Read every value below as a machine-learned estimate of what the stated method would give, not as a calculation or measurement. Some random noise has been added.

Applied to a defect pair in SiGe (F-43m) with the Nb_Si substitutional defect next to Zn on the Si sublattice, ML-HSE06 gives the pair binding energy (neutral charge states, negative if unbound) as about 1.0 eV.
For the nearest-neighbour configuration of substitutional Li on the Ge site and interstitial Nb in Ge (Fd-3m) (remark: all defects neutral), the ML-HSE06 pair binding energy is 2.62 eV.
We report the ML-HSE06 pair binding energy for the W interstitial and a single Al interstitial on neighbouring sites in SiGe (F-43m) (remark: all defects neutral) as about 1.1 eV.
With the ML-HSE06 functional, the pair binding energy for a complex of Li at an interstitial site and Be at a site normally held by Ge at nearest-neighbour separation in germanium (remark: all defects neutral) works out to 1.3 eV.
For the Cr_i defect and substitutional Ru on the Ge site in adjacent positions in the germanium lattice, the pair dissociation energy (energy needed to split the neutral pair into isolated neutral defects) expected from ML-HSE06 is 1.39 eV.
[ML-HSE06] The pair stabilization energy (energy saved by combining two neutral defects into a neutral complex) for a complex of Li substituting for Si and Li occupying one Si site at nearest-neighbour separation in Si (Fd-3m) is 2.37 eV.
Entry for Hf substituting for Si and the Ti interstitial side by side in silicon (remark: all defects neutral): ML-HSE06 binding energy = about 1.0 eV.
Our ML-HSE06 estimate of the interstitial-to-cluster binding energy for the vacancy-dopant cluster BV in germanium with one Ag atom in an interstitial position attached (remark: all defects neutral) is about 4.2 eV.
ML-HSE06 pairwise binding energy for the nearest-neighbour configuration of S on a host lattice site and substitutional Zn on the Si site in silicon (remark: all defects neutral): 2.9 eV.
System: interstitial Ag immediately neighbouring an extra Pd atom between lattice sites in SiGe (F-43m); functional: ML-HSE06; complex binding energy (sum of the two neutral formation energies minus that of the neutral pair): about 0.8 eV.
Entry for Ge (Fd-3m) containing P on the Ge sublattice and the Li_i defect as nearest neighbours: ML-HSE06 pair stabilization energy (energy saved by combining two neutral defects into a neutral complex) = 0.51 eV.
The ML-HSE06 prediction for the defect-pair binding energy (all species neutral, positive for attraction) of a defect pair in Ge with substitutional Fe next to vanadium at an interstitial site is about 2.7 eV.
The predicted pair binding strength (energy by which the neutral pair lies below its separate neutral constituents) for a pair of adjacent defects in SiGe, ordered as zinc blende (the real alloy is random) comprising P on the Si sublattice and Cr substituting for Ge, using ML-HSE06, is 2.00 eV.
With ML-HSE06, the trapping energy (energy released when the neutral cluster binds one more neutral interstitial) for an extra Na atom between lattice sites bound to a dopant-vacancy complex of composition AsV in Si (Fd-3m) is 2.19 eV.
Going by ML-HSE06, the defect binding energy (pair and separate parts all uncharged, positive means bound) for the 1NN complex of the Li_Ge substitutional defect with Pd substituting for Ge in SiGe, ordered as zinc blende (the real alloy is random) should be 0.8 eV.
For a system consisting of one Al atom in an interstitial position attached to the vacancy-dopant cluster Si3V in Ge (Fd-3m), the ML-HSE06 sequential binding energy (energy with which the preformed neutral cluster holds one further neutral interstitial) is 5.4 eV.
For the binding energy of germanium containing interstitial Ta and interstitial Fe as nearest neighbours (remark: all defects neutral), ML-HSE06 yields 1.9 eV.
Within ML-HSE06, the defect-pair binding energy (all species neutral, positive for attraction) for an interstitial Ag atom and the Pt interstitial in adjacent positions in the SiGe, ordered as zinc blende (the real alloy is random) lattice comes to 0.9 eV.
